Approximate values from a learned model for possibly hypothetical materials (not simulated directly):

| Formula | Space group | Case | Theory | Formation energy [eV] |
|---|---|---|---|---|
| monoclinic ordered Zr$_{0.5}$Ti$_{2.5}$Fe$_{2}$ | C2/m | neutral Fe monovacancy (VFe), Fe-rich | ML-r²SCAN | 1.4 |
| hexagonal Sc$_{4}$AlZrTe$_{4}$ | P6$_{3}$/mmc | neutral Te monovacancy (VTe), Te-rich | ML-r2SCAN+rVV10 | 4.0 |
| tetragonal ScSiTe | P4/nmm | neutral Sc monovacancy (VSc), Sc-rich | ML-r²SCAN | 4.2 |
| orthorhombic Ti$_{3}$NiC | Cmcm | neutral C monovacancy (VC), C-rich | ML-r²SCAN | 2.8 |